## triclinic CuSr2(PO4)2 (space group P-1)
ML-r2SCAN and HSE06 results
infrared intensity IIR of the strongest IR-active phonon: 1745 km/mol

## TlNbTeO6 (space group Ima2)
ML-r2SCAN meta-GGA results
infrared intensity IIR of the strongest IR-active phonon: 1870 km/mol

## monoclinic PdSnSe3 (space group C2/m)
ML-r2SCAN+rVV10 and HSE06 results
infrared intensity IIR of the strongest IR-active phonon: 185 km/mol

## monoclinic BaCrSeO6 (space group C2)
ML-r2SCAN and HSE06 results
infrared intensity IIR of the strongest IR-active phonon: 1447 km/mol

## tetragonal Tb2Re2O7 (space group I41/a)
ML-r2SCAN+U and HSE06 results
infrared intensity IIR of the strongest IR-active phonon: 3631 km/mol

## rhombohedral NaZnCl3 (space group R-3)
ML-r2SCAN meta-GGA results
infrared intensity IIR of the strongest IR-active phonon: 321 km/mol

## Cs2SCl2O6 (space group R3m)
ML-r2SCAN meta-GGA results
infrared intensity IIR of the strongest IR-active phonon: 2327 km/mol

## Dy2VCdO6 (space group P2/m)
ML-PBEsol+U results
infrared intensity IIR of the strongest IR-active phonon: 1511 km/mol

## hexagonal Cs6Hg4Se7S3 (space group P-62m)
ML-r2SCAN+rVV10 and r2SCAN results
infrared intensity IIR of the strongest IR-active phonon: 376 km/mol

## Zn2Ni(PO4)2 (space group P-1)
ML-r2SCAN+U and HSE06 results
infrared intensity IIR of the strongest IR-active phonon: 1645 km/mol

## orthorhombic Pb5Zr3C2O15 (space group Fdd2)
ML-r2SCAN meta-GGA results
infrared intensity IIR of the strongest IR-active phonon: 3936 km/mol

## AgSiS (space group Pnma)
ML-r2SCAN meta-GGA results
infrared intensity IIR of the strongest IR-active phonon: 234 km/mol

## tetragonal TiNbO4 (space group I41md)
ML-PBEsol+U results
infrared intensity IIR of the strongest IR-active phonon: 2636 km/mol

## monoclinic Rb2CdSbH (space group P21/m)
ML-r2SCAN meta-GGA results
infrared intensity IIR of the strongest IR-active phonon: 968 km/mol

## rhombohedral LiNiCl3 (space group R-3)
ML-r2SCAN meta-GGA results
infrared intensity IIR of the strongest IR-active phonon: 491 km/mol

## La7Tl2GaSe7Cl16 (space group P21/c)
ML-r2SCAN meta-GGA results
infrared intensity IIR of the strongest IR-active phonon: 859 km/mol

## monoclinic GdFe2O4 (space group C2/c)
ML-PBEsol+U results
infrared intensity IIR of the strongest IR-active phonon: 1111 km/mol

## cubic MgZn7Se8 (space group F-43m)
ML-r2SCAN meta-GGA results
infrared intensity IIR of the strongest IR-active phonon: 1401 km/mol

## NaCa3SbO6 (space group R-3c)
ML-r2SCAN meta-GGA results
infrared intensity IIR of the strongest IR-active phonon: 1334 km/mol

## triclinic Na4Al4NiP3Se6 (space group P-1)
ML-r2SCAN+rVV10 and PBEsol+U results
infrared intensity IIR of the strongest IR-active phonon: 706 km/mol

## monoclinic MgAl2Se2S2 (space group C2)
ML-r2SCAN meta-GGA results
infrared intensity IIR of the strongest IR-active phonon: 603 km/mol

## monoclinic Ni2CoMoO6 (space group Pc)
ML-r2SCAN+U and HSE06 results
infrared intensity IIR of the strongest IR-active phonon: 1246 km/mol

## tetragonal HgAgSF (space group P4/nmm)
ML-r2SCAN meta-GGA results
infrared intensity IIR of the strongest IR-active phonon: 407 km/mol

## triclinic Li8TaO6 (space group P-1)
ML-r2SCAN and HSE06 results
infrared intensity IIR of the strongest IR-active phonon: 1494 km/mol

## monoclinic EuMg4S5 (space group C2/m)
ML-r2SCAN meta-GGA results
infrared intensity IIR of the strongest IR-active phonon: 1034 km/mol

## monoclinic gallium phosphate (space group P21/c)
ML-r2SCAN meta-GGA results
infrared intensity IIR of the strongest IR-active phonon: 916 km/mol

## monoclinic PdNb2O6 (space group C2/c)
ML-r2SCAN meta-GGA results
infrared intensity IIR of the strongest IR-active phonon: 2981 km/mol

## YSAG (yttrium scandium aluminum garnet)
ML-r2SCAN meta-GGA results
infrared intensity IIR of the strongest IR-active phonon: 3749 km/mol

## Sc6MgSi2S14 (space group P3)
ML-r2SCAN meta-GGA results
infrared intensity IIR of the strongest IR-active phonon: 2602 km/mol

## triclinic C15H13NO5S (space group P-1)
ML-r2SCAN meta-GGA results
infrared intensity IIR of the strongest IR-active phonon: 1992 km/mol

## monoclinic DyTl7P8O24 (space group P21/c)
ML-r2SCAN meta-GGA results
infrared intensity IIR of the strongest IR-active phonon: 3557 km/mol

## orthorhombic BaZrN2 (space group Cmce)
ML-r2SCAN meta-GGA results
infrared intensity IIR of the strongest IR-active phonon: 1729 km/mol